# Predictions of a model fitted to DFT for possibly hypothetical materials

| formula | space group | case | method | remark | result |
|---|---|---|---|---|---|
| AgTaO3 | R-3c | W on Ta's site | ML-DD-RSH-CAM | further charges may be stable | (0/1-) CTL above the VBM 3.51 eV |
| Nb12Al3C6N2 | Pccm, no. 49 | - | ML-r²SCAN | - | bulk elastic modulus 230 GPa |
| MnFe3Co4 | Im-3m | (211) surface | ML-r²SCAN | - | work function φ 4.27 eV |
| TaGe9 | I-4 | (211) surface | ML-RPBE | - | ΔE_H (RPBE) -0.23 eV |
| crystalline Zr3Os on top of amorphous ZrO2 | - | - | ML-r²SCAN | a learned potential made the glass | work per unit area to separate the interface without relaxation 4.27 J/m² |
| CdZnTe2(110)/AuGa interface | - | - | ML-r²SCAN | - | interface energy per unit area 0.59 J/m² |
| amorphous As0.36Te0.64 | - | - | ML-r2SCAN+D3 | a learned potential made the glass | predicted energy gap excluding band tails 0.95 eV |
| La3CuGa2 (201) | Pnma, no. 62 | - | ML-r²SCAN | - | γ_surf 0.91 J/m² |